Neural-network predictions:

CsKAgPO4 in Pnma, #62 by ML-r²SCAN → low-frequency dielectric constant 7.4
Cu17Bi2 in R-3m, neutral Bi vacancy, Bi-rich by ML-r²SCAN → formation energy E_f 1.08 eV
BiIn2SbO8 in I4122, #98, at 300 kelvin by ML-r²SCAN → lattice contribution to thermal conductivity in the isotopically pure limit 7.2 W/m·K
Mg2Au6ZnAl in P-1, #2 by ML-r²SCAN → bulk modulus B 112 GPa